Estimates, from a fitted model

Each compound, then its ML-estimated fundamental band gap [eV]
BiFeAs2O8: 2.3
Li2GeTe4Zn: 1.0
CsSrBr0.65Cl2.35: 7.3
PtSi0.97Ga0.03S: 1.4
PdI1.8Br0.2O6: 1.5
SiBi: 0.74
ordered Se1.5S3.5P: 2.2
Cs0.92Rb0.08SmCdTe3: 1.8
Cs2Ag0.6Na0.4InCl6: 3.5
OsRbO3: 0.19
CuHfRbS3: 1.6
TeHI: 1.6
Na2PtI6: 1.3
Lu2Si3N6: 4.3
LaCa2H7Pd: 1.4
AgPS6: 2.6